A fitted model's guesses (not calculations).

a film of GaN(11-20) (P6₃mc) on Sb₂S₃(101) (Pnma) was studied in ML-r²SCAN+rVV10 with HSE06 band edges, where its valence offset (film less substrate) equals -0.72 eV.
a film of CdS(110) (F-43m) on In₂Se₃(10-10) (P6₁) was studied in ML-r²SCAN+rVV10 with HSE06 band edges, where its valence offset (film less substrate) equals -0.42 eV.